Surrogate-model predictions

fcc Cu(110)/cubic PbSe(111) interface; ML-estimated r²SCAN+rVV10 (remark: this method failed a lab check: work of separation); work of interfacial separation 1.26 J m⁻²
Al(001) deposited on TiAl-terminated antiperovskite-type Ti3AlC(001); ML-estimated r²SCAN+rVV10 (remark: this method has passed no lab check, and failed one on pairs that react); work of separation (WoS) 2.49 J m⁻²